Surrogate-model predictions

* antiferrodistortive SrTiO3, W(Ti)-Nb(Sr) pair: ML-DFT-HSE06 (remark: shallow levels aren't counted) E(+4/+5) - E_VBM 2.3 eV
* 2H-MoS2, O(i)-Sb(Mo) pair: ML-predicted DFT-HSE06 (remark: shallow levels aren't counted) E(-1/0) - E_VBM 0.02 eV